Estimates, from a fitted model

# ML-estimated heat of formation [eV/atom]; ML-estimated hardness H [GPa]; ML-estimated average atomic volume [Å³]
LaAl$_{0.1}$Ni$_{4.9}$, -0.27 4.9 14.39
CdCu [Pm-3m], -0.04 1.0 15.70
W$_4$Ta$_5$, -0.09 4.9 16.95
Mo3P2O11, -2.20 10 11.96
K2LiO2, -1.45 1.6 16.61
Nb$_4$CaO$_{11}$ [P6$_3$22, No. 182], -3.00 8 12.79
InTi$_2$Gd$_5$O$_{13}$, -3.47 8 13.53
Ba3La8Ge2Se12S7, -2.05 3.4 27.1